crystal & space group & system & theory & remark & result \\
\hline
amorphous Si78Ba17Al5 oxide & - & - & ML-r²SCAN+rVV10 & a learned potential made the glass & tensile modulus 58 GPa \\
amorphous Ga0.7Zr0.3O1.65 on GaAs & - & - & ML-r²SCAN with hybrid band edges & a learned potential made the glass; this method failed a lab check & electron barrier height 0.6 eV \\
amorphous Hf37Ti28Si22Sc13 oxide & - & - & ML-r²SCAN & a learned potential made the glass & zero-frequency dielectric constant 16 \\
a-B₁₇Si₁₁.₉Ti₇.₂O₆₃.₈ & - & - & ML-r²SCAN with HSE06's shift & a learned potential made the glass; this method failed a lab check & predicted optical gap E_opt from Tauc extrapolation 4.9 eV \\
triclinic Cu₃P₂S₈Tl₃ & P1 & S self-interstitial (Sᵢ) & ML-DD-RSH-CAM & further charges may be stable & (-1/0) level relative to the valence band maximum 1.8 eV \\
trigonal LaN₃Sc₂ & P-3m1 & La self-interstitial (Laᵢ) & ML-HSE06 & further charges may be stable & (0/+1) level relative to the valence band maximum 0.9 eV \\
a-MgS₃ & - & - & ML-r²SCAN+rVV10 & a learned potential made the glass & tensile modulus 26 GPa \\
monolayer PtS2 on Sb(0001) & - & - & ML-r²SCAN+rVV10 with HSE06 band edges & this method failed a lab check & n-type barrier height 0.4 eV \\
a-TiSiBH (atomic ratio Ti:Si:B:H = 19:36:28:17, density 3.148 g/cm³) & - & - & ML-r²SCAN+rVV10 & a learned potential made the glass & tensile modulus 279 GPa \\
a-La₂₀.₈Si₁₁.₃Al₅.₇O₆₂.₃ & - & - & ML-r²SCAN & a learned potential made the glass & zero-frequency dielectric constant 16 \\
film of P6₃/mmc magnesium (0001) on P-3m1 Cs₂PtC₂ (11-20) & - & - & ML-r²SCAN+rVV10 & this method failed a lab check & W_sep 0.5 J m⁻² \\
trigonal LiNi₃Zn₂ & P-3m1 & - & ML-r²SCAN & - & modulus of rigidity (G) 62 GPa \\
monoclinic Fe₇Hf₂ & C2/m & - & ML-r²SCAN & - & bulk elastic modulus 157 GPa \\
a-GeAsSbSe (atomic ratio Ge:As:Sb:Se = 33:10:12:45) & - & - & ML-r²SCAN+D3 & a learned potential made the glass & formation energy per atom (ΔE_f) -0.1 eV per atom \\
Ag2MgTiSe4 & I-4 & (110) surface & ML-r²SCAN+rVV10 & - & ionization potential 6.0 eV \\
tetragonal AlF₃ & I4/mcm & - & ML-HSE06 & - & predicted band gap 10.1 eV \\
a-Ta₂₁Y₉.₁Ti₁.₃O₆₈.₇ & - & - & ML-r²SCAN+rVV10 & a learned potential made the glass & ρ 7.1 g/cm^3 \\
P6₃mc aluminum nitride (11-20) on top of Cmc2₁ potassium trisulfide (010) & - & - & ML-r²SCAN+rVV10 with HSE06 band edges & - & VBO (AlN relative to K₂S₃) -1.0 eV \\
amorphous Al59Y20As15Sc6 oxide & - & - & ML-r²SCAN & a learned potential made the glass & formation energy per atom (ΔE_f) -3.1 eV per atom \\
cubic FeInSc₂ & Fm-3m & (100) surface plane & ML-r²SCAN & - & E_vac − E_F 3.5 eV \\
tetragonal CdSe & P4₂/mbc & substitutional N on the Se site (N_{Se}) & ML-HSE06 & further charges may be stable & (-1/0) level relative to the valence band maximum 0.2 eV \\
monoclinic Cd₄Se₃Te₃Zn₂ & P2₁ & at T = 300 K & ML-r²SCAN+rVV10 & - & κ_lat without phonon-isotope scattering 3 W/(m K) \\
tetragonal Ca₈CsI₂₄Tl₇ & P4/n & - & ML-r²SCAN+rVV10 & without LO-TO splitting & highest Γ-point phonon frequency 194 1/cm \\
SrLa2O4 & Pnma & neutral O vacancy, O-rich & ML-r²SCAN & - & E_f 6.6 eV \\
AlAs0.0625Sb0.9375/Cd0.4375Mg0.5625Se on Hg0.25Mg0.75Se(110) & - & - & ML-HSE06 + spin-orbit coupling & this method failed a lab check & VBO (AlAs₀.₀₆₂₅Sb₀.₉₃₇₅ relative to Cd₀.₄₃₇₅Mg₀.₅₆₂₅Se) 1.9 eV \\
tetragonal Au₂BaS₂ & I4₁/amd & neutral vacancy on the S sublattice (V_{S}), sulfur chemical potential at its upper limit & ML-r²SCAN+rVV10 & - & E_f 2.4 eV \\
Sc3RhS6 & Fdd2 & (111) surface, from the bulk band edges & ML-r²SCAN & - & ionization potential 5.9 eV \\
BaₓSr₁₋ₓTiO₃ (x = 0.5)/lead titanate interface, (001) orientation, at the in-plane lattice constant of KTaO₃ & - & - & an ML model of a dielectric-dependent hybrid + spin-orbit coupling & this method failed a lab check & CBO (PbTiO₃ relative to Ba₀.₅Sr₀.₅TiO₃) 0.0 eV \\
cubic MgSe & Fm-3m & substitutional Hf on the Mg site (Hf_{Mg}) & an ML model of the study of a defect (r²SCAN, against HSE06's band edges, with one trapped carrier's self-interaction removed) & further charges may be stable & E_form (mid-gap Fermi level, growth conditions favoring the defect) -0.8 eV \\
monoclinic BeMgO₄Si & Pc & substitutional F on the O site (F_{O}), at the allowed chemical potentials that minimize its formation energy & ML-r²SCAN with HSE06 band edges & further charges may be stable & ΔH_f (E_F = E_VBM + E_g/2) 0.7 eV \\
monoclinic Co₂O₆PaRb₃ & C2/m & - & ML-HSE06 & - & predicted band gap 3.9 eV \\
tetragonal Ba₄Hf₃O₁₂Ti & P4/mmm & (212) surface plane & ML-r²SCAN & - & ionization potential 4.9 eV \\